Machine-learning estimates (not first-principles results):

[ML-r2SCAN] La4 Pt2 Ru1 (P3m1): hyperbolic bandwidth = 0.00 eV
[ML-r2SCAN] Au6 Ir1 Nb4 Os1 Zn4 (P3m1): R at the reflectance dip = 53 %
[ML-r2SCAN] Fe4 Si3 Tm16 Zn4 (Pmm2): Q_LSP (−ε′/ε″) at 633 nm = 0.1
[ML-r2SCAN] Ca1 Cu2 Sn2 (P2_1/m): absorption cross section per unit volume of a small sphere in water from 400 to 700 nm = 18 μm²/μm³
[ML-r²SCAN+rVV10] Cl3 I1 Pd1 Tl2 (Amm2): hole density-of-states effective mass = 1.1 m_0
[ML-HSE06] Cu2 F2 H3 Na1 O8 Ta2 (C2/m): α_e = 20 Å³ per formula unit
[ML-r²SCAN+rVV10] Bi1 Ga1 S6 Tl2 (P2_1/m): energy difference between the first and second conduction bands = 0.2 eV
[ML-r²SCAN+rVV10] Au1 P1 S2 (Cm): highest zone-center longitudinal optical phonon frequency = 546 cm-1